Learned estimates of DFT results for materials that may not exist (not first-principles results)

ML-r²SCAN run on Ba₂PN₃ (Cmce, #64) finished: mean lattice thermal conductivity with one isotope of each element at 300 K by the Boltzmann equation in r2SCAN = 4.0 W/(m K)
ML-r2SCAN+rVV10 run on RbK₂InP₂ (Cmce, #64) finished: mean lattice thermal conductivity with one isotope of each element at 300 K by the Boltzmann equation in r2SCAN = 1.06 W/(m K)
ML-r²SCAN run on MgTaAl₂Ag₃Te₈ (P2₁/m, #11), at 300 K finished: isotopically pure lattice thermal conductivity = 0.78 W/(m K)
ML-r²SCAN run on Ag₆SeS₂ (C2/m, #12), temperature: 300 finished: mean lattice thermal conductivity with one isotope of each element at 300 K by the Boltzmann equation in r2SCAN = 0.46 W/(m K)
ML-r²SCAN run on Zn₂Ti₃O₈ (Pmn2₁, #31), at 300 K finished: isotopically pure lattice thermal conductivity = 4.7 W/(m K)
ML-r²SCAN run on Ga₃Sc₅O₁₂ (P1, #1), temperature: 300 finished: mean lattice thermal conductivity with one isotope of each element at 300 K by the Boltzmann equation in r2SCAN = 10.6 W/(m K)
ML-r²SCAN run on ZnInSbO₄ (I4̄, #82) finished: mean lattice thermal conductivity with one isotope of each element at 300 K by the Boltzmann equation in r2SCAN = 2.94 W/(m K)
ML-r2SCAN+rVV10 run on K₈CaTe₆ (I4̄2m, #121), at 300 K finished: isotopically pure lattice thermal conductivity = 0.68 W/(m K)
ML-r²SCAN run on CsRb(NH2)2 (Pm), at 300 K finished: isotopically pure lattice thermal conductivity = 1.05 W/(m K)
ML-r²SCAN run on AcAsCa₂O₄ (P4/nmm, #129), temperature: 300 finished: mean lattice thermal conductivity with one isotope of each element at 300 K by the Boltzmann equation in r2SCAN = 3.6 W/(m K)
ML-r²SCAN run on Sr₃Si₄N₆ (P2₁/m, #11), at 300 K finished: isotopically pure lattice thermal conductivity = 4.8 W/(m K)
ML-r²SCAN run on Se₂CaO₆ (Pnma, #62), at 300 K finished: isotopically pure lattice thermal conductivity = 1.49 W/(m K)